Estimates, from a fitted model

# ML-estimated room-temperature resistivity [μΩ cm]; ML-estimated Young modulus [GPa]; ML-estimated melting point [kelvins]
BaCo<sub>2</sub>Ge<sub>9</sub> 80, 119, 1000
Sb<sub>2</sub>Rh<sub>2</sub>Te<sub>7</sub> 100, 64, 1100
NaZr<sub>2</sub>PSe<sub>2</sub> 130, 95, 1600
NdNiAsO 1400, 110, 1700
CsRh2P2 (space group I4/mmm) 68, 93, 1500
VCo 31, 187, 1800
CoBiPt (space group F-43m) 110, 102, 1100
CeSb3Fe 170, 104, 1400